These calculated values have been blurred a little, so none is exact

When the 1NN complex of a single Ga atom replacing Zr with an interstitial F atom in monoclinic ZrO2 is calculated with approximate HSE06 (remark: the host may rearrange around F_i(0); F_i can rearrange into a lower defect), the binding energy (positive if they attract) (Ga_Zr(0) + F_i(0) → Ga_Zr–F_i(0)) is 2.66 eV.
When S on O's site next to interstitial O in monoclinic HfO2 is calculated with approximate HSE06, the fixed-charge binding energy (q = -2) is 0.54 eV.
When the Ge_Ga-Sc_Ga pair in wurtzite GaN is calculated with approximate HSE06, the binding energy with pair and constituents neutral is 0 eV.